Surrogate-model predictions

crystal & functional & separation work [J/m2] \\
\hline
Rb2PtS2(001) (Immm)/magnesium stannide (110) (Fm-3m) interface & surrogate r2SCAN+rVV10 & 0.3 \\
Ti5Te4(110) (I4/m)/cadmium(10-11) (P63/mmc) interface & surrogate r2SCAN+rVV10 & 0.8 \\